Output of a DFT surrogate for real and hypothetical materials (not first-principles results)

ML-DFT (r2SCAN) run on Y3Cr on amorphous SiO2 (remark: a learned potential made the glass; this method failed a lab check) finished: WF_eff = 3.22 eV